Estimated by a model fitted to DFT

alpha-aluminum(III) oxide (No. 167), Fe at an interstitial site neighboring Mg on the Al site by estimated HSE06 -> binding energy (positive if they attract) (between neutral defects) 5.02 eV
hafnium(IV) oxide (No. 29), Fe at an interstitial site neighboring Zr on the Hf site by ML-estimated HSE06 -> binding energy (positive if they attract) (Fermi level at the host's own trapped hole's level) 0.05 eV
4H-carborundum, W on the Si site neighboring B on the C site by ML-HSE06 -> binding energy (positive if they attract) (Fermi level at the valence band's top) 1.2 eV
monoclinic zirconium(IV) oxide, K on the Zr site neighboring As on the Zr site by estimated HSE06 -> binding energy (positive if they attract) (As_Zr(+1) + K_Zr(+1) → As_Zr–K_Zr(+2)) 0.95 eV